Estimated by a model fitted to DFT

| Compound | Symmetry | Case | Theory | Remark | +1/0 level, VBM-referenced [eV] |
|---|---|---|---|---|---|
| Si2N2O | Cmc21 | S in place of one N atom paired with an O vacancy | ML-predicted HSE06 | shallow levels aren't counted | 4.54 |